Surrogate-model predictions for real and hypothetical materials:

AgCoO2 (0001)/LaTaO4 (011), lattice match 2; ML-r2SCAN+rVV10 (remark: this method failed a lab check); interface separation energy: 1.14 J/m2
perovskite CaSnO3 (100)/cubic HfO2 (110); ML-r2SCAN+rVV10 (remark: this method failed a lab check); interface separation energy: 2.13 J/m2